Estimated by a model fitted to DFT

wurtzite GaN, complex of beryllium at an interstitial site and nickel at an interstitial site by ML-estimated HSE06 hybrid DFT -> binding energy (positive if they attract) (Be_i(+2) + Ni_i(0) + 2 e⁻ → Be_i–Ni_i(0)) 0.67 eV
hexagonal La$_{2}$O$_{3}$ [#164], complex of fluorine at the oxygen position and potassium at an interstitial site by ML-predicted HSE06 hybrid DFT -> binding energy (positive if they attract) (F_O(+1) + K_i(+1) → F_O–K_i(+2)) -0.08 eV
CuAu-type InGaAs$_{2}$, complex of oxygen at the arsenic position and oxygen at an interstitial site, ordered alloy structure by estimated HSE06 hybrid DFT -> binding energy (positive if they attract) (Fermi level at the conduction band's bottom) 0.71 eV
zinc blende GaSb [#216], complex of beryllium at the gallium position and selenium at the antimony position by surrogate HSE06 hybrid DFT -> binding energy (positive if they attract) (Be_Ga(-1) + Se_Sb(+1) → Be_Ga–Se_Sb(0)) 0.31 eV
monoclinic ZrO$_{2}$, complex of zinc at the zirconium position and a native zirconium interstitial by ML-HSE06 hybrid DFT -> binding energy (positive if they attract) (Fermi level at mid-gap) 3.11 eV
HfZrO$_{4}$ [#7], complex of tantalum at the zirconium position and a hafnium-site vacancy, ordered alloy structure by ML-HSE06 hybrid DFT -> binding energy (positive if they attract) (Ta_Zr(+1) + v_Hf(-2) → Ta_Zr–v_Hf(-1)) 0.6 eV
CaF2 [Fm-3m], Be on Ca's site next to a vacancy of Ca by ML-estimated HSE06 hybrid DFT -> binding energy (positive if they attract) (between neutral defects) 1.01 eV
rutile GeO2 [P42/mnm], interstitial Cr next to interstitial H by surrogate HSE06 hybrid DFT -> binding energy (positive if they attract) (Fermi level at mid-gap) -0.38 eV
sinoite (Si$_{2}$N$_{2}$O), complex of boron at the silicon position and niobium at the silicon position by ML-estimated HSE06 hybrid DFT -> binding energy (positive if they attract) (B_Si(-1) + Nb_Si(0) → B_Si–Nb_Si(-1)) 0.38 eV
h-BN, complex of zinc at the boron position and beryllium at an interstitial site by ML-estimated HSE06 hybrid DFT -> binding energy (positive if they attract) (Zn_B(-1) + Be_i(+2) → Zn_B–Be_i(+1)) 3.57 eV
zinc blende GaP [#216], complex of bromine at the phosphorus position and strontium at the gallium position by surrogate HSE06 hybrid DFT -> binding energy (positive if they attract) (Fermi level at mid-gap) 1.22 eV
tungstenite (WS$_{2}$) [#194], complex of chlorine at the sulfur position and copper at an interstitial site by ML-predicted HSE06 hybrid DFT -> binding energy (positive if they attract) (between neutral defects) 0.6 eV
2H-WSe$_{2}$, complex of carbon at the selenium position and titanium at the tungsten position by ML-HSE06 hybrid DFT -> binding energy (positive if they attract) (Fermi level at the conduction band's bottom) -1.13 eV
bixbyite In$_{2}$O$_{3}$, complex of nitrogen at the oxygen position and sulfur at the oxygen position by estimated HSE06 hybrid DFT -> binding energy (positive if they attract) (Fermi level at mid-gap) 1.3 eV
α-Al2O3 [R-3c], interstitial Cu next to interstitial Na by surrogate HSE06 hybrid DFT -> binding energy (positive if they attract) (Cu_i(-1) + Na_i(+1) → Cu_i–Na_i(0)) 1.29 eV
3C-SiC [F-43m], As on C's site next to interstitial O by ML-predicted HSE06 hybrid DFT -> binding energy (positive if they attract) (between neutral defects) -0.19 eV
C [Fd-3m], interstitial Fe next to interstitial H by surrogate HSE06 hybrid DFT -> binding energy (positive if they attract) (Fe_i(+1) + H_i(+1) → Fe_i–H_i(+2)) 0.43 eV
monoclinic HfO$_{2}$ [#14], complex of lithium at the hafnium position and hydrogen at an interstitial site by ML-predicted HSE06 hybrid DFT -> binding energy (positive if they attract) (Li_Hf(-3) + H_i(-1) → Li_Hf–H_i(-4)) -0.28 eV
wurtzite ZnO [P63mc], Sn on Zn's site next to interstitial Ni by estimated HSE06 hybrid DFT -> binding energy (positive if they attract) (Sn_Zn(+2) + Ni_i(+1) → Sn_Zn–Ni_i(+3)) -1.12 eV
diamond cubic Si [#227], complex of a substitutional bismuth impurity and chromium at an interstitial site by estimated HSE06 hybrid DFT -> binding energy (positive if they attract) (between neutral defects) 0.26 eV
cubic ZnTe, complex of carbon at the tellurium position and a tellurium-site vacancy by ML-estimated HSE06 hybrid DFT -> binding energy (positive if they attract) (between neutral defects) 2.75 eV
InGaZnO$_{4}$ [#10], complex of selenium at the oxygen position and a zinc-on-gallium antisite, ordered alloy structure by ML-estimated HSE06 hybrid DFT -> binding energy (positive if they attract) (between neutral defects) 1.12 eV
α-quartz SiO$_{2}$ [#154], complex of potassium at an interstitial site and a native oxygen interstitial by ML-estimated HSE06 hybrid DFT -> binding energy (positive if they attract) (K_i(+1) + O_i(-2) → K_i–O_i(-1)) 3.01 eV
w-AlN, complex of a nitrogen-on-aluminum antisite and chlorine at an interstitial site by ML-estimated HSE06 hybrid DFT -> binding energy (positive if they attract) (Fermi level at the valence band's top) 0.23 eV